Estimates, from a fitted model

ML-estimated energy gap [eV]:
CdGaSbSe | 0.99
I3KNi | 1.54
K1.8Cu0.2Ag3Sb3S7 | 1.93
Eu3O7OsTi | 1.13
CdCsNdSe3 | 2.49
ZnS0.2O0.8 (No. 216) | 2.90
K5O30Ta11 | 3.95
Cs2SnI5.3Cl0.7 | 1.32
Na0.1Li0.9OH | 6.19
Hg3O4Rb2 (No. 72) | 2.53
Al0.1Cd0.8Sb0.2Te0.9 | 1.21
As2K2SeTe4Zn | 1.03
AsCsMnS3 | 2.21
Tb0.1Er3.9RuSe4O4 | 0.56
Sc0.5Y0.5VO4 | 3.51
I2Tl | 2.02
MgAl2Se4 | 3.46
Ta3SiTe6 | 0.09
MgSc2Se3.6S0.4 | 2.28
Na2Al1.9Ga0.1GeSe6 | 2.72
Ge0.076Si0.874Se | 1.79
CsHg4In5Te12 | 1.09
BaZr0.9Hf0.1V2O8 | 2.94
Na3H5O3 (C2) | 6.10